Machine-learned estimates follow: all values approximate what the named method would give, and none is a calculation or measurement. Some random noise has been added.

Applied to Pd in an interstitial position neighboring a missing O atom in MgO, estimated HSE06 hybrid DFT gives the binding energy of the complex for neutral defects (isolated defects minus complex) as 6.40 eV.
Applied to the B_Si substitutional defect at the interface that SiGe(100) forms with niobium (remark: an idealized interface), estimated r2SCAN meta-GGA gives the segregation energy (minimum dopant energy over interface sites minus its energy within the semiconductor) as -1.05 eV.
As for the Fe–Ga complex (Feᵢ–Ga_Ce) in ceria (CeO₂) (Fm3̄m, no. 225), the complex binding energy for neutral pair from neutral constituents (energy cost of separating the pair) with estimated HSE06 hybrid DFT comes out at 2.96 eV.
Estimated r2SCAN meta-GGA | the amorphous scandium tantalate/silicon(100) interface with a single H interstitial (remark: an idealized interface; a learned potential made the glass) | segregation energy (best interface site versus semiconductor bulk, negative values favour pile-up) | about -1.0 eV
Entry for the molybdenum(110)/zirconia(001) (tetragonal zirconia structure) interface with 11.1 atoms/nm² of Mg (remark: not checked against measurements): estimated r2SCAN meta-GGA separation energy per unit area (after relaxation, impurity kept on the side that minimizes the energy) = 1.3 J m⁻².
Property: work of separation after relaxation; system: the scandium(0001)-on-vanadium monoboride (101) (CrB structure) interface carrying 3.0e14 atoms/cm² of F (remark: this method has passed no lab check, and failed one on pairs that react); estimated r²SCAN+rVV10 value: 3.5 J m⁻².
In estimated r2SCAN meta-GGA, the film-substrate work of separation (including relaxation, with the impurity remaining on the surface where it is more stable) associated with the cobalt(0001)/Al-terminated lithium aluminate (101) (γ-LiAlO2 structure) stack with Al at a dose of 4.8e14 cm^-2 between the layers (remark: not checked against measurements) is about 2.2 J m⁻².
The bulk-to-interface transfer energy (dopant energy at the best interface site minus that in the semiconductor) for substitutional N on the Si site placed at the dinickel boride-on-silicon(111) interface (remark: an idealized interface), according to estimated r2SCAN meta-GGA, is -2.0 eV.
Question: For the gallium(010)/zirconia(110) (polar orthorhombic hafnia structure) interface with 5.4 atoms of S per square nanometre (remark: not checked against measurements), what is the relaxed work of separation (impurity left on the energetically preferred surface) in estimated r2SCAN meta-GGA? Answer: 1.0 J m⁻².
Within the estimated r2SCAN meta-GGA approximation, the interfacial dopant segregation energy for the Cl interstitial where thallium meets germanium(110) (remark: an idealized interface) takes the value -4.0 eV.
In estimated HSE06 hybrid DFT, the capture energy (drop in energy on adding one neutral interstitial to the neutral cluster) associated with a complex of one vacancy and two Al on adjoining lattice sites in diamond cubic Si (Fd-3m) after capturing the Ru_i defect is about 2.7 eV.
